Rough figures, taken from calculations and perturbed at random.

The approximate HSE data give the 3D migration barrier for Ge_i migration in zinc blende boron nitride (+2 charge state) as 4.5 eV.
Method: approximate r²SCAN+rVV10 with HSE06 band edges; property: conduction-band offset (film minus the substrate); structure: monoclinic BiO2(100) on a monoclinic Y2MoO6(100) substrate; value: -1.45 eV.
Density functional theory with approximate HSE puts the metastable double acceptor level (-1/-2) below E_c for the H_i–Sc_Hf complex in ferroelectric orthorhombic hafnium oxide at 3.3 eV.
Method: approximate r²SCAN (Ansatz, on VASP's structure); property: segregation energy relative to the bulk; structure: the Si0.5Ge0.5/amorphous Ti0.62(Si,Ge)0.38 interface (sample 1) with C in place of Si at site 2 of layer 3 (neighboring atoms: 2 Ge and 2 Si); value: -0.15 eV.
Entry for the Si0.5Ge0.5/amorphous Ti0.62(Si,Ge)0.38 interface (sample 1) with B in place of Si at site 2 of layer 3 (neighboring atoms: 2 Ge and 2 Si): approximate r²SCAN (VASP, unrelaxed) Φ_Bn shift = 0.57 eV.
The conduction-band offset (second layer minus the first layer) that approximate HSE06+SOC assigns to the Cd0.875Mg0.125S0.9375Te0.0625/Zn0.6875Mg0.3125Se0.5625Te0.4375 heterojunction, pseudomorphic on Hg0.4375Cd0.5625S(001) is about 0.75 eV.
This section concerns the Ge_C–Al_C complex in cubic diamond (carbon), whose binding energy of the complex (> 0 is attractive) for Fermi energy at the conduction band edge in approximate HSE is about -2.92 eV.
With the approximate r²SCAN functional, the transition level (-2/-4) above E_v for Hf on Ge's site next to a vacancy of Ge in α-quartz GeO2 (P3121) (remark: Hf_Ge–v_Ge(-2) can rearrange into a lower defect; Hf_Ge–v_Ge(-4) may not be converged) works out to about 4.06 eV.
In the approximate HSE description of Al on Ga's site next to Zn on Ga's site in beta-Ga2O3 (C2/m), the binding energy of the complex (> 0 is attractive) for neutral pair from neutral constituents is 0.04 eV.
Evaluating the transition level (-3/-4) above E_v for Mg on Ga's site next to a vacancy of Ga in beta-Ga2O3 (C2/m) (remark: Mg_Ga–v_Ga(-3) may not be converged; Mg_Ga–v_Ga(-4) may not be converged; Mg_Ga–v_Ga can rearrange into a lower defect) with approximate PBE0 gives 3.20 eV.
The approximate r²SCAN+rVV10 with HSE06 band edges functional places the valence-band offset (film minus the substrate) for cubic Cu3NbSe4(110) on a tetragonal AlInP2(112) [zincblende (110)] substrate at about -0.3 eV.
Question: For MgPd/4H-SiC(0001) (remark: this method failed its lab check), what is the Schottky barrier to the valence band in approximate r²SCAN with HSE06 band edges? Answer: 1.90 eV.
The approximate HSE data give the donor level (+1/0) above E_v for the point defect V_O in m-hafnium oxide as about 3.94 eV.
